Estimates for ideal, clean interfaces

surrogate r2SCAN+rVV10 gives I-43d Y2C3(100) on P4/mmm SrNb4O6(001) a work of separation W_sep of 1.72 J/m2.

surrogate r2SCAN+rVV10 gives rhombohedral B6As(10-11) covered by tetragonal Ti4O5(101) (remark: this method failed a lab check: work of separation) a work of separation W_sep of 3.46 J/m2.

surrogate r2SCAN+rVV10 predicts that orthorhombic InGaN2(010) [wurtzite (10-10)] covered by rhombohedral SrZrN2(10-14) has a work of separation W_sep of 1.39 J/m2.

surrogate r2SCAN+rVV10 predicts that cubic TiTc(111) covered by orthorhombic Ni2Si(101) has a work of separation W_sep of 4.54 J/m2.